# ML estimates for materials that may not exist

## a-Hf₀.₅₂Sc₀.₄₈O₁.₇₆
ML-r²SCAN+rVV10 results
remark: a learned potential made the glass
mass density (ρ): 7.07 g/cc